crystal & symmetry & system & method & adsorption energy of H by RPBE [eV] \\
\hline
tetragonal W₄CuSi₇ & P4mm & (100) facet & ML-RPBE & -0.5 \\